Machine-learning estimates, not calculations

Be on Zr's site next to F on O's site in ZrSiO4 (I41/amd) was studied in ML-HSE06, where its pair binding energy (positive means attraction) for neutral defects equals 5.77 eV.
Interstitial Cr next to interstitial Na in C (Fd-3m) was studied in estimated HSE06 (remark: shallow levels aren't counted), where its (2+/+) CTL above the VBM equals 2.57 eV.
The Ga_Hf-B_Hf complex in HfZrO4 (HZO) (Pc) (modeled as an ordered alloy) was studied in ML-estimated HSE06 (remark: shallow levels aren't counted), where its (2-/4-) CTL above the VBM equals 5.25 eV.
Zirconium-vacancy-assisted migration of zirconium-site copper in monoclinic zirconia (P21/c) (q = -6) was studied in surrogate HSE06, where its migration barrier equals 2.29 eV.